glassy B₀.₈₆Lu₀.₁Sr₀.₀₄O₀.₅₉₂N₀.₅₉₂ by ML-r2SCAN with HSE06's shift (remark: a learned potential made the glass; this method failed a lab check) => estimated Tauc bandgap E_g 4.76 eV
Li₂TlSb₃W₂O₁₂ [P1̄] by ML-r²SCAN (remark: without LO-TO splitting) => highest phonon wavenumber at q = 0 (without LO–TO splitting) 930 1/cm
(001)-oriented Ta₂Ir₅Si surface [P1] by ML-r²SCAN => workfunction 4.93 eV
MnPd(001) [P4/mmm]/Ta₃N₅(110) [Cmcm] by ML-r2SCAN+rVV10 (remark: this method failed a lab check) => work of separation 2.11 J m-2